# Estimates from a network trained on simulations for real and hypothetical materials

In0.4375Al0.5625As/InAs on ZnSe0.5625Te0.4375(001); ML-HSE06 + spin-orbit coupling (remark: this method failed a lab check); hole barrier from In0.4375Al0.5625As into InAs -0.49 eV
GaAs/AlGaAs (Al fraction 0.4375) heterostructure on In0.5625Ga0.4375P(001); ML-HSE06 + spin-orbit coupling (remark: this method failed a lab check); hole barrier from GaAs into Al0.4375Ga0.5625As 0.26 eV
CdSe/Hg0.25Zn0.5Cd0.25Se heterostructure on GaSb(001); ML-HSE06 + spin-orbit coupling (remark: this method failed a lab check); hole barrier from CdSe into Hg0.25Zn0.5Cd0.25Se -0.27 eV
MgS0.4375Te0.5625/InP on ZnTe(001); ML-HSE06 + spin-orbit coupling (remark: this method failed a lab check); hole barrier from MgS0.4375Te0.5625 into InP -0.55 eV
In0.5Ga0.5As/AlAs on GaSb(110); ML-HSE06 + spin-orbit coupling (remark: this method failed a lab check); hole barrier from In0.5Ga0.5As into AlAs 0.35 eV
In0.1875Al0.1875Ga0.625P/HgMgS (Hg fraction 0.3125) heterostructure on GaAs(001); ML-HSE06 + spin-orbit coupling (remark: this method failed a lab check); hole barrier from In0.1875Al0.1875Ga0.625P into Hg0.3125Mg0.6875S 1.16 eV
Al0.25Ga0.75As0.0625Sb0.9375/InAlAs (In fraction 0.625) heterostructure on InAs(001); ML-HSE06 + spin-orbit coupling (remark: this method failed a lab check); hole barrier from Al0.25Ga0.75As0.0625Sb0.9375 into In0.625Al0.375As 0.56 eV
In0.0625Ga0.9375As/Cd0.625Mg0.375S on Ge(110); ML-HSE06 + spin-orbit coupling (remark: this method failed a lab check); hole barrier from In0.0625Ga0.9375As into Cd0.625Mg0.375S 1.80 eV
InAsP (P fraction 0.625)/Cd0.375Mg0.625S0.4375Se0.5625 heterostructure on InP(001); ML-HSE06 + spin-orbit coupling (remark: this method failed a lab check); hole barrier from InAs0.375P0.625 into Cd0.375Mg0.625S0.4375Se0.5625 1.34 eV
ZnO/AlGaN (Al fraction 0.875) heterostructure on ZnO(0001); ML-HSE06 + spin-orbit coupling (remark: this method failed a lab check); hole barrier from ZnO into Al0.875Ga0.125N 0.42 eV
Ge/InAlP (In fraction 0.5) heterostructure on Si0.25Ge0.75(110); ML-HSE06 + spin-orbit coupling (remark: this method failed a lab check); hole barrier from Ge into In0.5Al0.5P 1.33 eV
GaSb/In0.25Al0.75As0.1875Sb0.8125 heterostructure on InP(001); ML-HSE06 + spin-orbit coupling (remark: this method failed a lab check); hole barrier from GaSb into In0.25Al0.75As0.1875Sb0.8125 0.41 eV
GaAsSb (Sb fraction 0.875)/GaAs heterostructure on GaAs(001); ML-HSE06 + spin-orbit coupling (remark: this method failed a lab check); hole barrier from GaAs0.125Sb0.875 into GaAs 1.05 eV
InGaP (In fraction 0.0625)/AlGaAs (Al fraction 0.8125) heterostructure on InP(001); ML-HSE06 + spin-orbit coupling (remark: this method failed a lab check); hole barrier from In0.0625Ga0.9375P into Al0.8125Ga0.1875As 0.23 eV
SiGe (Ge fraction 0.03125)/SiGe (Ge fraction 0.65625) heterostructure on Ge(001); ML-HSE06 + spin-orbit coupling (remark: this method failed a lab check); hole barrier from Si0.96875Ge0.03125 into Si0.34375Ge0.65625 -0.30 eV
AlN/MgHgO (Mg fraction 0.1875) heterostructure on In0.125Al0.875N(0001); ML-HSE06 + spin-orbit coupling (remark: this method failed a lab check); hole barrier from AlN into Mg0.1875Hg0.8125O -0.97 eV
AlAs0.6875Sb0.3125/Al0.9375Ga0.0625As0.9375Sb0.0625 on InP(001); ML-HSE06 + spin-orbit coupling (remark: this method failed a lab check); hole barrier from AlAs0.6875Sb0.3125 into Al0.9375Ga0.0625As0.9375Sb0.0625 0.17 eV
Al0.625Ga0.375P0.375Sb0.625/InAlAs (In fraction 0.5) heterostructure on GaSb(110); ML-HSE06 + spin-orbit coupling (remark: this method failed a lab check); hole barrier from Al0.625Ga0.375P0.375Sb0.625 into In0.5Al0.5As 0.35 eV
InAsP (P fraction 0.25)/InAsP (P fraction 0.875) heterostructure on InP(110); ML-HSE06 + spin-orbit coupling (remark: this method failed a lab check); hole barrier from InAs0.75P0.25 into InAs0.125P0.875 0.41 eV
InAlAs (In fraction 0.4375)/InGaAs (In fraction 0.6875) heterostructure on GaSb(110); ML-HSE06 + spin-orbit coupling (remark: this method failed a lab check); hole barrier from In0.4375Al0.5625As into In0.6875Ga0.3125As -0.21 eV
ZnCdS (Zn fraction 0.25)/Zn0.25Cd0.375Mg0.375S heterostructure on Ge(110); ML-HSE06 + spin-orbit coupling (remark: this method failed a lab check); hole barrier from Zn0.25Cd0.75S into Zn0.25Cd0.375Mg0.375S 0.37 eV
InGaAs (In fraction 0.6875)/In0.5Al0.5As0.375P0.625 heterostructure on GaAs(001); ML-HSE06 + spin-orbit coupling (remark: this method failed a lab check); hole barrier from In0.6875Ga0.3125As into In0.5Al0.5As0.375P0.625 0.71 eV
InGaAs (In fraction 0.3125)/Hg0.375Zn0.625S0.5Te0.5 heterostructure on InP(110); ML-HSE06 + spin-orbit coupling (remark: this method failed a lab check); hole barrier from In0.3125Ga0.6875As into Hg0.375Zn0.625S0.5Te0.5 0.32 eV
In0.6875Ga0.3125As0.6875Sb0.3125/GaAs heterostructure on ZnTe(001); ML-HSE06 + spin-orbit coupling (remark: this method failed a lab check); hole barrier from In0.6875Ga0.3125As0.6875Sb0.3125 into GaAs 0.02 eV
In0.5Ga0.5As0.9375Sb0.0625/In0.875Ga0.125As on InP(001); ML-HSE06 + spin-orbit coupling (remark: this method failed a lab check); hole barrier from In0.5Ga0.5As0.9375Sb0.0625 into In0.875Ga0.125As -0.02 eV
ZnSTe (Te fraction 0.625)/AlP heterostructure on InP(110); ML-HSE06 + spin-orbit coupling (remark: this method failed a lab check); hole barrier from ZnS0.375Te0.625 into AlP 0.30 eV
Ge/InAlAs (In fraction 0.5625) heterostructure on GaAs(001); ML-HSE06 + spin-orbit coupling (remark: this method failed a lab check); hole barrier from Ge into In0.5625Al0.4375As 0.62 eV
InGaN (In fraction 0.125)/AlGaN (Al fraction 0.6875) heterostructure on Al0.125Ga0.875N(0001); ML-HSE06 + spin-orbit coupling (remark: this method failed a lab check); hole barrier from In0.125Ga0.875N into Al0.6875Ga0.3125N 0.61 eV
Zn0.25Cd0.5Mg0.25Se/In0.8125Al0.1875As0.625P0.375 heterostructure on InP(001); ML-HSE06 + spin-orbit coupling (remark: this method failed a lab check); hole barrier from Zn0.25Cd0.5Mg0.25Se into In0.8125Al0.1875As0.625P0.375 -0.82 eV
In0.5625Al0.3125Ga0.125As/InP heterostructure on InP(110); ML-HSE06 + spin-orbit coupling (remark: this method failed a lab check); hole barrier from In0.5625Al0.3125Ga0.125As into InP 0.31 eV
In0.1875Al0.8125As0.25Sb0.75/In0.5625Ga0.4375As0.5625Sb0.4375 heterostructure on InAs(001); ML-HSE06 + spin-orbit coupling (remark: this method failed a lab check); hole barrier from In0.1875Al0.8125As0.25Sb0.75 into In0.5625Ga0.4375As0.5625Sb0.4375 -0.17 eV
CdSe0.3125Te0.6875/In0.625Al0.375Sb on InP(001); ML-HSE06 + spin-orbit coupling (remark: this method failed a lab check); hole barrier from CdSe0.3125Te0.6875 into In0.625Al0.375Sb -0.84 eV